ML estimates (not first-principles results):

## SrIrH2Cl8 (P-1)
ML-r2SCAN+rVV10 results
distance to the next valence band: 0.10 eV

## InZnGeP2 (P-1)
ML-r2SCAN+rVV10 results
distance to the next valence band: 0.34 eV

## hexagonal scandium(III) fluoride (#176)
ML-r²SCAN results
distance to the next valence band: 0.00 eV

## monoclinic Mn4PoTeS2 (#5)
ML-r²SCAN results
distance to the next valence band: 0.21 eV

## triclinic C11H11FO4 (#2)
ML-r2SCAN+rVV10 results
distance to the next valence band: 0.07 eV

## hexagonal Na3OI (#194)
ML-r2SCAN+rVV10 results
distance to the next valence band: 0.00 eV

## CaGe3Se4 (Pm)
ML-r2SCAN+rVV10 results
distance to the next valence band: 0.27 eV

## NpB3H21C12Cl8 (Pnnn)
ML-r2SCAN+rVV10 results
distance to the next valence band: 0.00 eV

## triclinic C8H22Al2F2N2O8P2 (#2)
ML-r2SCAN+rVV10 results
distance to the next valence band: 0.01 eV

## trigonal GeHg2O4 (#147)
ML-r²SCAN results
distance to the next valence band: 0.01 eV

## monoclinic KSn2Br5 (#14)
ML-r2SCAN+rVV10 results
distance to the next valence band: 0.00 eV

## tetragonal Cs2CdBr2Cl2 (#139)
ML-r2SCAN+rVV10 results
distance to the next valence band: 0.01 eV